trigonal Mg3FeSi3B6Ru6 in P3, trigonal by ML-r2SCAN meta-GGA → r.m.s. Fermi speed 2.57 ×10⁵ m/s
hexagonal NdAgPb in P63mc, hexagonal by ML-r2SCAN meta-GGA → real dielectric function ε1(633 nm) 6.2
Sr8ZnGa2 in C2/m by ML-r2SCAN meta-GGA → predicted band gap with SOC 0.00 eV
trigonal Lu4Fe6Cu13Ge4 in P3c1, trigonal by ML-r2SCAN meta-GGA → DOS at the Fermi level 0.428 per eV per atom
monoclinic Rb5Bi2Sb5As3 in Pm, monoclinic by ML-r2SCAN+rVV10 → reflectivity at 633 nm 35.9 %
orthorhombic Au2Cd11 in Imma, orthorhombic by ML-r2SCAN meta-GGA → DOS at the Fermi level 0.258 per eV per atom
rhombohedral potassium iodate in R3, rhombohedral by ML-r2SCAN shifted to the HSE06 gap → ordinary refractive index at 589 nm 1.95
tetragonal CuAu8 in I4/mmm, tetragonal by ML-r2SCAN meta-GGA → reflectivity at 633 nm 81.5 %